Estimated by a model fitted to DFT

Calculations on the 1NN complex of a single Ta atom replacing Hf with one Cu atom in an interstitial position in monoclinic HfO2 with ML-estimated HSE06 yield a charge-conserving binding energy for Ta_Hf(+1) + Cu_i(+2) → Ta_Hf–Cu_i(+3) of -0.36 eV.